| Formula | Functional | Remark | Electron injection barrier [eV] |
|---|---|---|---|
| a-Al0.5Ca0.5O0.76N0.33 on top of GaN | ML-r²SCAN with hybrid band edges | a learned potential made the glass; this method failed a lab check | 1.25 |
| amorphous Sc2Sn2O7 on 4H-SiC | ML-r²SCAN with hybrid band edges | a learned potential made the glass; this method failed a lab check | -0.89 |
| a-In0.9Si0.1N1.03 on top of GaN | ML-r²SCAN with hybrid band edges | a learned potential made the glass; this method failed a lab check | -1.24 |
| amorphous Sc0.7Ca0.3O1.35 on 4H-SiC | ML-r²SCAN with hybrid band edges | a learned potential made the glass; this method failed a lab check | 0.37 |
| a-Mg0.9Ta0.1O0.7N0.3 on top of 1L-WSe2 | ML-r²SCAN with hybrid band edges | a learned potential made the glass; this method failed a lab check | 1.91 |
| amorphous Be0.5Si0.5O1.09N0.27 on InGaAs2 | ML-r²SCAN with hybrid band edges | a learned potential made the glass; this method failed a lab check | 4.14 |
| a-Sc0.6Mg0.4O1.3 on top of 4H-SiC | ML-r²SCAN with hybrid band edges | a learned potential made the glass; this method failed a lab check | 0.56 |
| a-Al0.9Ta0.1O1.6 on top of GaN | ML-r²SCAN with hybrid band edges | a learned potential made the glass; this method failed a lab check | 2.61 |
| a-Y0.8Ge0.2O1.6 on top of InP | ML-r²SCAN with hybrid band edges | a learned potential made the glass; this method failed a lab check | 2.30 |
| a-Ga0.9Al0.1O0.91Nb0.39 on top of 4H-SiC | ML-r²SCAN with hybrid band edges | a learned potential made the glass; this method failed a lab check | -0.60 |
| a-Zr0.8Sr0.2O1.31N0.33 on top of 4H-SiC | ML-r²SCAN with hybrid band edges | a learned potential made the glass; this method failed a lab check | 0.03 |
| a-Ti0.7Ge0.3O2 on top of SiGe3 | ML-r²SCAN with hybrid band edges | a learned potential made the glass; this method failed a lab check | 1.09 |
| a-Sm0.6Si0.4O1.7 on top of GaN | ML-r²SCAN with hybrid band edges | a learned potential made the glass; this method failed a lab check; 4f levels left out | 2.42 |
| a-Dy0.5Lu0.5O1.29N0.14 on top of Si3Ge | ML-r²SCAN with hybrid band edges | a learned potential made the glass; this method failed a lab check; 4f levels left out | 1.77 |
| a-BeO0.61N0.26 on top of GaN | ML-r²SCAN with hybrid band edges | a learned potential made the glass; this method failed a lab check | 2.68 |
| amorphous Al0.8Si0.2O1.37N0.15 on Si3Ge | ML-r²SCAN with hybrid band edges | a learned potential made the glass; this method failed a lab check | 1.94 |